Estimated by a model fitted to DFT

compound & theory & remark & work of separation [J m-2] \\
\hline
Pm-3m BaNbO3(110) on I4/mcm Co2B(101) & ML-predicted r²SCAN+rVV10 & - & 1.96 \\
Ni(111)/NiSi2(111) interface & ML-predicted r²SCAN+rVV10 & this method has passed no lab check, and failed one on pairs that react & 3.99 \\
ScAl3N4(010) [wurtzite (11-20)] grown on YTaO4(001) & ML-predicted r²SCAN+rVV10 & - & 2.79 \\
Bi(0001)/TiAl-terminated Ti3AlC(111) interface & ML-predicted r²SCAN+rVV10 & this method has passed no lab check, and failed one on pairs that react & 1.45 \\
ZrRu(110) grown on RuAl(100) & ML-predicted r²SCAN+rVV10 & - & 4.92 \\
hexagonal NbN(10-10) grown on V(110) & ML-predicted r²SCAN+rVV10 & - & 4.98 \\
Cu(001)/corundum-type Ga2O3(0001) interface & ML-predicted r²SCAN+rVV10 & this method failed a lab check: a work of adhesion's change between two substrates & 1.43 \\
PdSi(101) grown on YGe3(010) & ML-predicted r²SCAN+rVV10 & - & 2.39 \\
ZrB2(10-11) grown on HfSiS(001) & ML-predicted r²SCAN+rVV10 & - & 0.96 \\
BP(110) grown on OsSb2(110) & ML-predicted r²SCAN+rVV10 & - & 1.9 \\
CrB(010) grown on TiGa3(112) & ML-predicted r²SCAN+rVV10 & - & 4.04 \\
Th(111) grown on trigonal La2O3(0001) & ML-predicted r²SCAN+rVV10 & this method failed a lab check: work of separation & 1.28 \\
Pd(111) grown on LuPd(110) & ML-predicted r²SCAN+rVV10 & - & 4.33 \\
TiSi(001) grown on Pd2Ge(10-10) & ML-predicted r²SCAN+rVV10 & - & 3.68 \\
Nb2AlC(10-10) grown on trigonal SiO2(10-10) & ML-predicted r²SCAN+rVV10 & this method failed a lab check: work of separation & 1.95 \\
YbSi2(11-20) grown on MgI2(0001) & ML-predicted r²SCAN+rVV10 & this method failed a lab check: work of separation & 0.37 \\
P63/mcm Zr5Si3(0001) on Pnma SnSe(100) & ML-predicted r²SCAN+rVV10 & this method failed a lab check: work of separation & 2.05 \\
P63/mmc Ho(0001) on Pm-3n V3Ge(110) & ML-predicted r²SCAN+rVV10 & - & 3.56 \\
CdO(100) grown on BaCO3(100) & ML-predicted r²SCAN+rVV10 & - & 0.58 \\
TaB(010) grown on TeO2(110) & ML-predicted r²SCAN+rVV10 & this method failed a lab check: work of separation & 3.72 \\
Be(0001) grown on Pd16S7(110) & ML-predicted r²SCAN+rVV10 & - & 2.98 \\
Ag3Sn(100) grown on LiZn(110) & ML-predicted r²SCAN+rVV10 & - & 1.91 \\
Im-3m Na(100) on Fm-3m MgS(100) & ML-predicted r²SCAN+rVV10 & this method failed a lab check: work of separation & 0.39 \\
Hf(0001)/TiB(210) interface & ML-predicted r²SCAN+rVV10 & this method has passed no lab check, and failed one on pairs that react & 3.94 \\
P6/mmm CoSn(0001) on F-43m InSb(111)A & ML-predicted r²SCAN+rVV10 & this method failed a lab check: work of separation & 2.37 \\
Nb3B4(101) grown on CuSe2(010) & ML-predicted r²SCAN+rVV10 & - & 3.1 \\
Ta2C(0001) grown on Ho(0001) & ML-predicted r²SCAN+rVV10 & - & 3.57 \\
Pt2Si3(0001) grown on CuAu3(111) & ML-predicted r²SCAN+rVV10 & - & 2.34 \\
ZrMo2(110) grown on Pd7Se2(001) & ML-predicted r²SCAN+rVV10 & - & 4.5 \\
Hf(10-10) grown on AlTi4N3(0001) & ML-predicted r²SCAN+rVV10 & - & 4.06 \\
Pm-3m SrZrO3(110) on P41212 SiO2(100) & ML-predicted r²SCAN+rVV10 & - & 2.73 \\
Os(0001)/Bi2O3(−101) interface & ML-predicted r²SCAN+rVV10 & this method failed a lab check: a work of adhesion's change between two substrates & 1.55 \\